These calculated values have been blurred a little, so none is exact.

With approximate DFT (r2SCAN), the per-defect segregation energy for the O-segregated Σ11(113) GB of Cu (3× cell, interstitial position 1) is about -0.70 eV.
Entry for S migration by the interstitial mechanism in SiC (P63mc, 4H, charge +2, unpaired electrons: 2) (remark: The search reached its limit of time before it had tried every likely hop, so a lower path is likelier than usual; In r2SCAN, with 0 unpaired electrons, a form that isn't compact lies up to 1.0 eV below the one that the barrier counts from; In r2SCAN, in the spin of this record, a form with the displaced host atom further from the guest, or the host further rearranged, lies up to 0.4 eV below the lowest compact form; If the spin changes on the way, to 0 unpaired electrons, the barrier in r2SCAN could be as low as 2.37 eV; If the spin changes on the way, to 0 unpaired electrons, the barrier in HSE06 could be as low as 2.30 eV): approximate DFT (r2SCAN) ΔEm for migration in the (0 0 1) plane = about 2.88 eV.
If you need the 3D migration barrier for diffusion of In-site Si via In vacancies in indium(III) phosphide (F4̄3m, zinc-blende, q=-2), approximate DFT (r2SCAN) gives about 2.53 eV.
The approximate hybrid DFT (HSE06) number for the metastable E_CBM - E(2−/−) of the La_Hf-Si_Hf associate in hafnium dioxide (Pca2₁) is about 0.33 eV.
For the In_Ga-Hᵢ associate in wurtzite gallium(III) nitride (P6₃mc), we find the approximate hybrid DFT (HSE06) E(−/+) - E_VBM to be about 2.84 eV.
Modelling diffusion of interstitial Li in lanthanum(III) oxide (P3̄m1, hexagonal, q=+1) (remark: The lowest form's or the saddle's largest moves, in the smaller cell and then in HSE06, add up to over 0.8 Å, so HSE06's value is less sure) with approximate DFT (r2SCAN), one finds that the ΔEm for migration in the (0 0 1) plane is about 0.28 eV.
For Se in place of As at the interface of AlAs on GaAs(001) (1.56×10¹⁴ per cm²), we find the approximate DFT (r2SCAN) site energy when replacing arsenic in the interior of AlAs, with the main interface site taken as zero to be -0.1 eV.
In the approximate DFT (r2SCAN) description of O as an interstitial at the interface of Ge on Si(001) (1.69×10¹⁴ per cm²) (remark: a nearly equal site gives another shift), the band offset shift (Ge − Si) is 0.03 eV.
Approximate hybrid DFT (HSE06) predicts the interface segregation energy with respect to a bulk-like site in In₀.₅Ga₀.₅P for oxygen substituted for arsenic or phosphorus at the interface between In₀.₅Ga₀.₅P and the GaAs(001) substrate (1.56×10¹⁴ atoms/cm²) to be -0.05 eV.
Density functional theory with approximate DFT (r2SCAN) puts the highest solute-jump saddle-point energy Esp for diffusion of C-site B via C vacancies in titanium monocarbide (Fm3̄m, rock-salt) at 2.3 eV.
Using approximate PBE0, we find that the E(0/3+) - E_VBM for the N_O-Na_Mg associate in magnesia (Fm3̄m) is about 0.83 eV.
For the Hᵢ-Oᵢ associate in ordered Hf₀.₅Zr₀.₅O₂ (Pc, compositionally ordered alloy), we find the approximate DFT (r2SCAN) metastable E(−/0) - E_VBM to be about 1.05 eV.
What does approximate hybrid DFT (HSE06) give for the migration barrier along [0 1 0] of diffusion of interstitial Be in aluminium oxide (C2/m, θ-phase, q=+2)? 0.4 eV.
The approximate hybrid DFT (HSE06) value of the ΔEm for migration in the (1 0 0) plane for diffusion of interstitial Pd in zirconium oxide (P2₁/c, monoclinic, q=+2) is about 3.3 eV.
Approximate r²SCAN+rVV10 with HSE06 band edges electron barrier from the substrate into the film for SrMg₂As₂(101̄1)/Ge₃N₄(101̄0): 0.02 eV.
As for the Hf_Al-N_O associate in rhombohedral lanthanum aluminum oxide (R3̄c), the lowest calculated energy vs. the NN pair (charge 0, separation 4.14 Å) with approximate DFT (r2SCAN) comes out at about 0.42 eV.
